crystal, space group, theory, remark, highest-frequency Γ mode without LO–TO splitting [cm⁻¹]
Ga2PaSn5Ti, F-43m, ML-r2SCAN, without LO-TO splitting, 212
Mg6TiO8, Fm-3m, ML-r2SCAN, without LO-TO splitting, 654
AlLaO12Ru3Zn3, R-3, ML-HSE06, without LO-TO splitting, 737
CrGa28N32Zn3, P3m1, ML-r2SCAN, without LO-TO splitting, 765
As2MgO17Rh2Si2Ti2, P1, ML-r2SCAN, without LO-TO splitting, 967
As2NbO10V, P4/n, ML-HSE06, without LO-TO splitting, 1071
La3ScB2S2O7, P21, ML-r2SCAN, without LO-TO splitting, 1371
La2Mg3N4, P63/mmc, ML-HSE06, without LO-TO splitting, 650
O6Pt2Ti, C2/c, ML-r2SCAN, without LO-TO splitting, 739
Al3Ni3Pt15V, Pm, ML-r2SCAN, without LO-TO splitting, 308
Cd2Cl7K3, P-1, ML-r2SCAN+rVV10, without LO-TO splitting, 268
KSrFe3O6, C2221, ML-HSE06, without LO-TO splitting, 791
K5B3P2H25C30N15, P21, ML-r2SCAN+rVV10, without LO-TO splitting, 3494
DyMnSSeTaTb, P-1, ML-r2SCAN, without LO-TO splitting, 335
Cs18Cu4Na12Ni6O35, R-3m, ML-r2SCAN+U, without LO-TO splitting, 816
BV2Th4, Cm, ML-r2SCAN+U, without LO-TO splitting, 351
Mg2N3V, Cmc21, ML-r2SCAN, without LO-TO splitting, 879
AlB6O18ScSr6, R-3, ML-r2SCAN, without LO-TO splitting, 1339
AlAuSSe, R3m, ML-r2SCAN, without LO-TO splitting, 436
ZnInPSe, R3m, ML-r2SCAN+rVV10, without LO-TO splitting, 318
Ca2Mn3O8, C2/m, ML-r2SCAN, without LO-TO splitting, 685
CaN4ZnZr2, Cmcm, ML-r2SCAN, without LO-TO splitting, 760
copper(II) uranate, P21/c, ML-r2SCAN, without LO-TO splitting, 768
BC3Eu3, P4/mmm, ML-r2SCAN, without LO-TO splitting, 1580
BiCdO3, R3, ML-r2SCAN, without LO-TO splitting, 560
zinc carbodiimide, R-3m, ML-r2SCAN, without LO-TO splitting, 2030
CoO10P2Si2, P21/c, ML-r2SCAN+U, without LO-TO splitting, 1319
Ba2GaO3, Cmc21, ML-r2SCAN, without LO-TO splitting, 611
Ca4F24Mo3Pd, Pbam, ML-r2SCAN+U, without LO-TO splitting, 681
CuLa2O12Si4, P-1, ML-r2SCAN, without LO-TO splitting, 1106
barium lithium orthosilicate, P3121, ML-r2SCAN, without LO-TO splitting, 917
HgS4Zn3, Pmn21, ML-HSEsol, without LO-TO splitting, 342